Provenance: each value below was estimated by a machine-learned model emulating the named method, and none was calculated or measured. Some random noise has been added.

Turning to Zn occupying one Ge site at the boundary between Ge(001) and a film of Mg (remark: an idealized interface), the surrogate r2SCAN interfacial segregation energy amounts to -0.9 eV.
If surrogate r2SCAN is used for a single S interstitial sitting between the amorphous Zn0.7Zr0.3O1.3 film and the Si(001) surface (remark: an idealized interface; a learned potential made the glass), the resulting bulk-to-interface segregation energy is -1.87 eV.
If you need the relaxed film-substrate work of separation for Fe(110) on Ni2B(101) (CuAl2 structure) with an amount of H equivalent to 1/4 ML between them (remark: this method has passed no lab check, and failed one on pairs that react), surrogate r2SCAN+rVV10 gives 4.2 J/m2.
At the surrogate HSE06 level, the binding energy for the nearest-neighbour configuration of a substitutional Br atom and P on the Ge sublattice in germanium (remark: all defects neutral) is 1.3 eV.
Going by surrogate HSE06, the neutral-pair binding energy (positive when the pair is more stable than its separate neutral parts) for a pair of adjacent defects in bixbyite Sc2O3 comprising Br occupying one O site and the Mo-on-Sc substitution should be 0.41 eV.
System: the F interstitial in the first coordination shell of Al at a site normally held by Si in silicon; functional: surrogate HSE06; pair dissociation energy (energy needed to split the neutral pair into isolated neutral defects): 1.7 eV.
Here the work of adhesion (energy per area to part the interface into relaxed surfaces, leaving the impurity where the energy is lower) for the In(101)/Hf-ended aluminium diboride-type HfB2(0001) interface after the addition of 2.6e14 F atoms per square centimetre (remark: this method has passed no lab check, and failed one on pairs that react) is given by surrogate r2SCAN+rVV10 as about 2.1 J/m2.
Next is Ga(010) on CrB-type TaB(111) with a sheet density of 1.2e15 Cr atoms per cm² trapped beneath the film (remark: not checked against measurements), where surrogate r2SCAN puts the interfacial work of separation (both surfaces relaxed, impurity retained by the one that binds it more strongly) at 4.3 J/m².
According to surrogate r2SCAN, the dopant segregation energy (best interface site relative to the semiconductor interior, negative if the interface is preferred) for an interface between TiAl2 and Si(111) containing Te at a site normally held by Si (remark: an idealized interface) equals -1.08 eV.
The value we adopt for the surrogate r2SCAN+rVV10 relaxed adhesion energy (work per area to split the interface, minimized over which surface keeps the impurity) of the Ag(111)/MoB(110) (α-MoB structure) junction incorporating an amount of S equivalent to 0.93 ML (remark: this method has passed no lab check, and failed one on pairs that react) is about 0.7 J/m².
The surrogate HSE06 value of the defect-defect binding energy for silicon containing an interstitial Ru atom and Ba substituting for Si as nearest neighbours (remark: all defects neutral) is 2.86 eV.
